AlZnInSe2S2 (space group P2_1/c, no. 14) was studied in ML-DFT-r2SCAN, where its bulk modulus equals 30.8 GPa. the VIr3/BAs (110) interface was studied in ML-r2SCAN with HSE06 band edges (remark: this method failed a lab check), where its n-type Schottky barrier height equals 1.42 eV. Sc7Hf2 (space group Pm, no. 6) was studied in ML-DFT-r2SCAN, where its Drude plasma frequency equals 1.79 eV. In0.6875Al0.0625Ga0.25P/SiGe (Ge fraction 0.25) on a (001) Si0.875Sn0.125 substrate was studied in ML-HSE06 + SOC (remark: this method failed a lab check), where its CBO (second layer − the first layer) equals -0.42 eV. CeNiC2 (space group Amm2, no. 38) was studied in ML-DFT-r2SCAN, where its bulk resistivity at room temperature equals 95 micro-ohm cm. Pb3I4Br2 (space group R-3m, no. 166) was studied in ML-r2SCAN and r2SCAN+rVV10, where its high-frequency dielectric constant equals 5.36. The (110) surface of Ca5Ti3Si5Sn2O25 (space group P-1) (from the bulk band edges) was studied in ML-DFT-r2SCAN, where its E_vac − E_VBM equals 7.49 eV. Ti4GaN2 (space group P6_3/mmc, no. 194) was studied in ML-DFT-r2SCAN, where its E_f equals -1.37 eV atom⁻¹. the a-SiO2/a-HfO2 heterostructure with a ternary oxide interlayer of 50 cation% Ge and 50 cation% Y was studied in ML-DFT-r2SCAN (remark: a learned potential made the glass; this method failed a lab check; the HfO2 is largely crystalline), where its ΔVt equals -0.190 V. Within ML-r2SCAN+D3, amorphous GeSiSbTeS (atomic ratio Ge:Si:Sb:Te:S = 10:19:6:27:38) (remark: a learned potential made the glass) is found to have an energy of formation of -0.31 eV atom⁻¹. Within ML-DFT-r2SCAN, Ho5MnAl6Pd9 (space group C2, no. 5) (remark: 4f levels left out) is found to have an estimated energy band gap of 0.00 eV. BaCa2Al(2 2 1) surface (space group P4/mmm, no. 123) was studied in ML-RPBE, where its ΔE_H (RPBE) equals -0.62 eV. C28H20Cl2F10P2Pt(0 1 0) surface (space group P-1, no. 2) was studied in ML-r2SCAN+rVV10, where its surface energy per unit area equals 0.09 J/m^2. InRuO3 (space group C2/c, no. 15) (evaluated at temperature T = 300 K) was studied in ML-DFT-r2SCAN, where its lattice thermal conductivity without isotope scattering equals 12.8 W/m-K. Within ML-PBE0, Bi12TiO20 (space group I23) is found to have an estimated energy band gap of 4.23 eV. amorphous NiBi (atomic ratio Ni:Bi = 52:48) was studied in ML-r2SCAN+rVV10 (remark: a learned potential made the glass), where its gravimetric density equals 9.96 g/cm^3. BaLa2S4 (space group Pnma) was studied in ML-r2SCAN+rVV10 (remark: without LO-TO splitting), where its highest phonon wavenumber at q = 0 (without LO–TO splitting) equals 308 cm-1. Within ML-r2SCAN+rVV10 with HSE06 band edges, P4_2/m PdS (001) on Fd-3m Si (100) is found to have a VBO (film − the substrate) of -0.44 eV. Within ML-r2SCAN+rVV10, the P4_132 Nb3Al2C (100)/F-43m ZnSe (110) interface (remark: this method failed a lab check) is found to have an interface separation energy of 1.61 J/m^2. the I4_1/amd Sn (100)/Fm-3m Rb2PbCl6 (111) interface was studied in ML-r2SCAN+rVV10 (remark: this method failed a lab check), where its interface separation energy equals 0.75 J/m^2. RhPtSbO6 (space group P-31c, no. 163) was studied in ML-DFT-HSE06, where its estimated energy band gap equals 2.32 eV. Within ML-r2SCAN+rVV10, monolayer WSi2N4 on IrO2(110) is found to have a rigid work of separation of 0.55 J/m^2. Within ML-DFT-r2SCAN, ZrTi2In2Cu2(2 2 1) surface (space group P-43m, no. 215) is found to have an electron work function of 3.97 eV. Within ML-DFT-r2SCAN, OsTi7N4 (space group R3m, no. 160) is found to have a rigidity modulus of 118 GPa.